Approximate values from a learned model for materials that may not exist (not calculations).

ML-DFT (r2SCAN) run on F₇KLu₂ (Cmmm) finished: formation energy = -3.9 eV/atom